Estimated by a model fitted to DFT

estimated r2SCAN+rVV10 predicts that RuTe$_{2}$ (110) with a KCl (110) overlayer has a work of separation W$_{sep}$ of 0.51 J/m^2. estimated r2SCAN+rVV10 predicts that NaInSe$_{2}$ (10-14) with a Tl (0001) overlayer (remark: this method failed a lab check: work of separation) has a work of separation W$_{sep}$ of 0.47 J/m^2.